Estimates, from a fitted model

# ML-estimated melting temperature [K]; ML-estimated volume per atom [Å³]; ML-estimated bulk modulus [GPa]; ML-estimated highest phonon frequency [cm⁻¹]; ML-estimated Debye temperature [K]
MoHg is 1383, 17.94, 150, 196, 248
Cr$_5$Ge$_3$ is 1447, 13.34, 120, 300, 444
InHfS$_6$ is 1229, 21.7, 36, 477, 237
Na$_5$ClO$_6$ is 907, 12.61, 42, 813, 408
TlY$_3$SiS$_7$ is 1482, 21.8, 63, 544, 285
Rh0.67Se1.96S0.04 is 1203, 19.54, 90, 300, 294
Ca$_{0.98}$Sr$_{0.02}$O is 2928, 13.98, 110, 355, 633
Ga$_5$Sr$_3$ is 1185, 26.4, 44, 197, 272